Rough figures, taken from calculations and perturbed at random

Crystal & Symmetry & System & Functional & Remark & Result \\
\hline
HfO2 & Pca21 & Sr on Hf's site next to Sr on Hf's site & approximate hybrid DFT (HSE06) & - & binding energy for n-type limit, EF = Ec (positive if bound) -1.23 eV \\
4H-SiC & P63mc & B on Si's site next to P on C's site & approximate hybrid DFT (HSE06) & B_Si–P_C(0) can rearrange into a lower defect & binding energy for B_{Si}^-1 + P_{C}^+1 → (B_{Si}-P_{C})^0 (positive if bound) 1.46 eV \\
alpha-quartz SiO2 & - & (V_{Si}–Zr_{Si}) defect complex & approximate hybrid DFT (HSE06) & Zr_Si–v_Si can rearrange into a lower defect & binding energy for neutral pair from neutral constituents (positive if bound) 2.35 eV \\
ZnO (zinc oxide) & - & (Sn_{Zn}–F_{O}) defect complex & approximate hybrid DFT (HSE06) & - & binding energy for F_{O}^+1 + Sn_{Zn}^+2 → (F_{O}-Sn_{Zn})^+3 (positive if bound) -1.24 eV \\
GaN (gallium nitride) & - & (V_{Ga}–Fe_{Ga}) defect complex & approximate hybrid DFT (HSE06) & - & binding energy for Fe_{Ga}^0 + V_{Ga}^-2 → (Fe_{Ga}-V_{Ga})^-2 (positive if bound) -0.01 eV \\
diamond-cubic Ge & Fd-3m & In on Ge's site next to P on Ge's site & approximate hybrid DFT (HSE06) & - & binding energy for In_{Ge}^-1 + P_{Ge}^+1 → (In_{Ge}-P_{Ge})^0 (positive if bound) 0.63 eV \\
α-Al2O3 & - & (Ti_{Al}–Mg_{Al}) defect complex & approximate hybrid DFT (HSE06) & - & binding energy for Mg_{Al}^-1 + Ti_{Al}^0 → (Mg_{Al}-Ti_{Al})^-1 (positive if bound) 0.43 eV \\
GaAs (gallium arsenide) & - & (As_{Ga}–As_{Ga}) defect complex & approximate hybrid DFT (HSE06) & the host may rearrange around As_Ga–As_Ga(0) & binding energy for neutral pair from neutral constituents (positive if bound) -0.01 eV \\
monoclinic ZrO2 & #14 & (Ta_{Zr}–Cl_{O}) defect complex & approximate hybrid DFT (HSE06) & the host may rearrange around Cl_O(+3) & binding energy for Cl_{O}^+3 + Ta_{Zr}^+1 → (Cl_{O}-Ta_{Zr})^+4 (positive if bound) -0.1 eV \\
monoclinic HfZrO4 (hafnium zirconium oxide) & #7 & (V_{O}–Y_{Zr}) defect complex, an ordered alloy & approximate hybrid DFT (HSE06) & - & binding energy for Y_{Zr}^-1 + V_{O}^+2 → (Y_{Zr}-V_{O})^+1 (positive if bound) 0.37 eV \\
HfSiO4 & I41/amd & F on O's site next to N on O's site & approximate hybrid DFT (HSE06) & the host may rearrange around F_O–N_O(-2); the host may rearrange around F_O(-1) & binding energy for F_{O}^-1 + N_{O}^-1 → (F_{O}-N_{O})^-2 (positive if bound) -0.49 eV \\
wurtzite AlN & P63mc & S on N's site next to Y on Al's site & approximate hybrid DFT (HSE06) & - & binding energy for S_{N}^+1 + Y_{Al}^0 → (S_{N}-Y_{Al})^+1 (positive if bound) -0.47 eV \\
Si & - & (Co_{i}–Zn_{Si}) defect complex & approximate hybrid DFT (HSE06) & - & binding energy for Zn_{Si}^-1 + Co_{i}^+1 → (Zn_{Si}-Co_{i})^0 (positive if bound) 1.37 eV \\
cubic Y2O3 & - & (V_{O}–V_{O}) defect complex & approximate hybrid DFT (HSE06) & - & binding energy for EF = Ev + Eg/2 (positive if bound) -0.62 eV \\
zinc-blende InP & F-43m & Mg on In's site next to S on P's site & approximate hybrid DFT (HSE06) & - & binding energy for p-type limit, EF = Ev (positive if bound) 0.43 eV \\
cubic In2O3 & - & (H_{i}–C_{O}) defect complex & approximate hybrid DFT (HSE06) & - & binding energy for C_{O}^+2 + H_{i}^+1 + 2 e⁻ → (C_{O}-H_{i})^+1 (positive if bound) 1.21 eV \\